Estimated by a model fitted to DFT

## rock-salt PaN(111) with an orthorhombic Mo2C(101) overlayer
estimated r2SCAN+rVV10 results
work of separation: 4.33 J/m²

## I4/mcm Zr2Ni(211) on I4/mmm In(001)
estimated r2SCAN+rVV10 results
work of separation: 2.9 J/m²

## Pnma Pt3Ge2(100) on Pnma Co2Si(001)
estimated r2SCAN+rVV10 results
work of separation: 3.57 J/m²

## hexagonal AlN(0001)A with a trigonal PtSe2(0001) overlayer
estimated r2SCAN+rVV10 results
remark: this method failed a lab check: work of separation
work of separation: 0.41 J/m²

## tetragonal TiAl(101) with a C40 NbGe2(0001) overlayer
estimated r2SCAN+rVV10 results
work of separation: 3.92 J/m²

## Pm-3m Pd3Sn(100) on Pm-3m CsPbCl3(100)
estimated r2SCAN+rVV10 results
remark: this method failed a lab check: work of separation
work of separation: 0.96 J/m²

## Pnnm FeAs2(101) on I4mm Pb2ZrTiO6(110) [perovskite (100)]
estimated r2SCAN+rVV10 results
work of separation: 1.15 J/m²

## CrB-type TaB(010) with a rutile IrO2(100) overlayer
estimated r2SCAN+rVV10 results
work of separation: 5.79 J/m²